Machine-learning estimates, not calculations

Q: What does estimated r2SCAN+rVV10 give for P4/mmm TiAl(101) on Fm-3m Rb2O(111) (remark: this method failed a lab check: work of separation)?
A: The work per unit area to separate the interface into two free surfaces is 0.48 J m-2.

Task: estimate the estimated r2SCAN+rVV10 result for pyrite-type PdAs₂(100)/bcc Ta(100).
Answer: work per unit area to separate the interface into two free surfaces 3.88 J m-2

Q: What does estimated r2SCAN+rVV10 give for C40 NbGe₂(101̄0)/413 MAX phase AlTi₄N₃(0001)?
A: The work per unit area to separate the interface into two free surfaces is 3.93 J m-2.

Q: What does estimated r2SCAN+rVV10 give for fcc Ag(110)/AlB2-type YbSi₂(112̄0)?
A: The work per unit area to separate the interface into two free surfaces is 1.72 J m-2.

Task: estimate the estimated r2SCAN+rVV10 result for cubic MgAu(111)/monoclinic HfTe₃(001).
Answer: work per unit area to separate the interface into two free surfaces 0.95 J m-2

Task: estimate the estimated r2SCAN+rVV10 result for tetragonal Sn(100)/tetragonal CuInSe₂(110) (remark: this method failed a lab check: work of separation).
Answer: work per unit area to separate the interface into two free surfaces 0.61 J m-2

Q: What does estimated r2SCAN+rVV10 give for P6/mmm LaCu2(0001) on P63/mmc SrCuAs(0001) (remark: this method failed a lab check: work of separation)?
A: The work per unit area to separate the interface into two free surfaces is 1.17 J m-2.

Task: estimate the estimated r2SCAN+rVV10 result for cubic Ca(100)/cubic PtAl(100).
Answer: work per unit area to separate the interface into two free surfaces 2.25 J m-2

Task: estimate the estimated r2SCAN+rVV10 result for cubic Ir(111)/PbFCl-type NdOCl(001) (remark: this method failed a lab check: work of separation).
Answer: work per unit area to separate the interface into two free surfaces 0.51 J m-2

Q: What does estimated r2SCAN+rVV10 give for tetragonal W₂B(101)/orthorhombic Ir₂Si(010)?
A: The work per unit area to separate the interface into two free surfaces is 4.86 J m-2.

Q: What does estimated r2SCAN+rVV10 give for R-3m CdCN2(01-12) on F-43m BeS(100)?
A: The work per unit area to separate the interface into two free surfaces is 1.13 J m-2.

Task: estimate the estimated r2SCAN+rVV10 result for hexagonal WSe₂(0001)/orthorhombic TaVO₅(101).
Answer: work per unit area to separate the interface into two free surfaces 0.19 J m-2

Q: What does estimated r2SCAN+rVV10 give for L10 MnPt(101)/α-B₆O(0001) (remark: this method failed a lab check: work of separation)?
A: The work per unit area to separate the interface into two free surfaces is 3.28 J m-2.

Task: estimate the estimated r2SCAN+rVV10 result for hexagonal YB₂(101̄1)/D0a TaNi₃(001).
Answer: work per unit area to separate the interface into two free surfaces 3.51 J m-2

Q: What does estimated r2SCAN+rVV10 give for bcc K(100)/orthorhombic Na₂PtO₂(001) (remark: this method failed a lab check: work of separation)?
A: The work per unit area to separate the interface into two free surfaces is 0.41 J m-2.

Task: estimate the estimated r2SCAN+rVV10 result for orthorhombic IrSi(011)/orthorhombic FeP₂(010) (remark: this method failed a lab check: work of separation).
Answer: work per unit area to separate the interface into two free surfaces 2.44 J m-2